Estimates, from a fitted model

Columns: ML-estimated fundamental gap [eV]; ML-estimated Debye temperature θ_D [kelvin]; ML-estimated thermal conductivity [W/(m K)]; ML-estimated enthalpy of formation from the elements [eV/at.]; ML-estimated volume per atom [Å³]
Sr4Zr3Mn3O13, 3.17, 473, 2.61, -3.19, 13.6
AlV2TcBO10, 1.94, 461, 3.54, -2.41, 12.6
EuCuSbTe3, 0.72, 167, 0.85, -0.72, 30
CsNdSe2, 2.95, 199, 1.60, -1.99, 34
Cs3Sb0.93Bi1.07Br9, 2.39, 126, 0.243, -1.32, 38
Zn1.8Ni0.2Te3O8, 3.49, 265, 1.44, -1.34, 14.6
Li0.6Ni0.04Si2P1.96, 1.78, 489, 7.4, -0.38, 19.1
ScGaO3, 4.93, 614, 11.5, -3.11, 11.0
Sr2ZnP2, 1.68, 314, 2.09, -1.04, 25
Hg0.93Mg0.07Te, 0.20, 137, 0.96, -0.21, 33
Na2SnMoO6, 3.01, 477, 2.66, -2.03, 11.9
B0.98Ga0.02Sb, 1.42, 457, 172, 0.15, 18.0
Cs0.98Rb0.02Er2AsS7, 2.46, 220, 0.83, -1.36, 26
TlBr0.95Cl0.05, 2.78, 123, 0.433, -0.90, 32
MoPb3S6, 1.80, 164, 0.75, -0.51, 25
hexagonal BaGa2O4 (P63), 4.97, 356, 3.39, -2.59, 15.6
MoS0.81Se1.19, 1.67, 273, 33.4, -0.87, 19.1
Te2Mo3Se7Br9.8Cl0.2, 1.49, 144, 0.71, -0.46, 30
TbSeBr, 2.79, 176, 1.76, -2.14, 30
Ca2YTaO6, 4.67, 494, 2.87, -3.52, 13.1
Cs2MoO3.9Br2.1, 3.32, 139, 0.80, -1.82, 26
Sc1.6Bi0.4Se3, 0.92, 251, 1.20, -1.51, 24
CaZrO0.14S2.86, 2.18, 354, 1.55, -2.10, 21
GeSe0.96Te0.04, 1.06, 220, 1.19, -0.27, 24
Zr0.9Hf0.1O2, 5.23, 556, 4.56, -3.82, 11.4
tetragonal KAgS (P4/nmm), 1.89, 230, 1.09, -0.78, 24
trigonal Cd0.05Mg1.95Al2S5 (P-3m1), 4.25, 380, 3.40, -1.53, 19.6
cubic Mg0.4Mn0.6Cr2O4 (Fd-3m), 2.82, 586, 6.9, -2.46, 10.6
La2Pb3S6, 1.30, 225, 0.86, -1.39, 26
DySb2IS4, 1.57, 203, 0.76, -0.90, 26
orthorhombic K5SeO4N (Cmc21), 3.49, 243, 0.92, -1.38, 20
Ca0.97Sr0.03O, 6.83, 628, 14.6, -3.29, 14.0